According to ML-DFT (r2SCAN), orthorhombic MnYCu₁₄ [Amm2, No. 38] has a visible light transmittance of a 10 nm film of 28 %.
According to ML-DFT (r2SCAN), Hf6AlAs2 [P-62m] has a visible light transmittance of a 10 nm film of 20 %.